Approximate values from a learned model for real and hypothetical materials

Calculations on amorphous IGZO (In:Ga:Zn = 52:25:23) with ML-r2SCAN+rVV10 (remark: a learned potential made the glass) yield an energy of formation from the elements of -1.79 eV/atom.

With ML-r2SCAN+rVV10, we obtain for amorphous Ga/Ti-doped Ta₂O₅ (7 cation % Ga and 5 cation % Ti) (remark: a learned potential made the glass) an energy of formation from the elements of -2.98 eV/atom.